Estimates for ideal, clean interfaces

surrogate r²SCAN+rVV10 predicts that P-3m1 Ag2F(01-11) on Imm2 Cu2SnTe3(010) has a work of separation per unit area of 0.83 J m-2.
surrogate r²SCAN+rVV10 gives cubic Ni3Si (111) grown on tetragonal PbBrF (001) (remark: this method failed a lab check: work of separation) a work of separation per unit area of 0.64 J m-2.
surrogate r²SCAN+rVV10 gives orthorhombic AlO2H (100) grown on orthorhombic Na2PtO2 (011) a work of separation per unit area of 0.57 J m-2.
surrogate r²SCAN+rVV10 gives P63/mmc Cr2AlC(0001) on Fm-3m ScAs(100) a work of separation per unit area of 3.04 J m-2.
surrogate r²SCAN+rVV10 predicts that orthorhombic Zr2Se (010) grown on hexagonal LiPd (10-10) has a work of separation per unit area of 3.18 J m-2.
surrogate r²SCAN+rVV10 predicts that a Ca (111)/ThO2 (111) (fluorite type) stack (remark: this method failed a lab check: a work of adhesion's change between two substrates) has an interface separation energy of 0.98 J m-2.
surrogate r²SCAN+rVV10 predicts that hexagonal Na3Sb (0001) grown on tetragonal CdAs2 (100) has a work of separation per unit area of 1.04 J m-2.
surrogate r²SCAN+rVV10 gives cubic V3Si (100) grown on SnSe (010) [Cmcm] (remark: this method failed a lab check: work of separation) a work of separation per unit area of 2.07 J m-2.